All values below are estimates from a machine-learned model of what the named method would give, not calculations or measurements. Some random noise has been added.

Q: What is the ML-DFT-r2SCAN relaxed interfacial work of separation for Sn(100) bonded to B-terminated ScB2(0001) with a sheet density of 9.9e14 oxygen atoms per cm² in between (remark: not checked against measurements)? A: 0.6 J m-2.
For Ir(111) on ZnTiO3(0001) with an amount of carbon equivalent to 0.46 ML where the two meet (remark: this method failed a lab check: a work of adhesion's change between two substrates), the ML-r2SCAN+rVV10 work of separation (relaxed, with the impurity staying on whichever surface gives the lower energy) is 1.3 J m-2.
ML-r2SCAN+rVV10 puts the film-substrate work of separation (including relaxation, with the impurity remaining on the surface where it is more stable) for the Pt(111)/LiNbO3(11-20) boundary decorated with fluorine at a coverage of 0.83 ML (remark: this method failed a lab check: a work of adhesion's change between two substrates) at 1.5 J m-2.
Note that the ML-DFT-r2SCAN work of separation for the Ti(0001)-on-TiB(210) interface carrying 6.0e14 nitrogen atoms per square centimetre (remark: not checked against measurements) is 3.4 J m-2.
Our ML-r2SCAN+rVV10 estimate of the separation energy per unit area (after relaxation, impurity kept on the side that minimizes the energy) for Au(001)/Ta2B(101) with chromium at an areal density of 13.0 nm^-2 between film and substrate (remark: this method has passed no lab check, and failed one on pairs that react) is 3.8 J m-2.
Going by ML-DFT-r2SCAN, the work of adhesion (energy per area to part the interface into relaxed surfaces, leaving the impurity where the energy is lower) for Re(0001) bonded to YVO4(100) with an amount of chromium equivalent to 1/4 ML in between (remark: not checked against measurements) should be 0.86 J m-2.
As for an overlayer of Cu(001) on Ta3N5(110) with sulfur at a coverage of 0.41 ML at the buried interface (remark: this method failed its lab check), the impurity-modified work of separation with ML-r2SCAN+rVV10 comes out at 0.54 J m-2.
The ML-DFT-r2SCAN result for the work of separation of the Sb(0001)/TaN-terminated ε-TaN-type TaN(11-21) interface with an amount of carbon equivalent to 2.00 ML (remark: not checked against measurements) is about 0.0 J m-2.
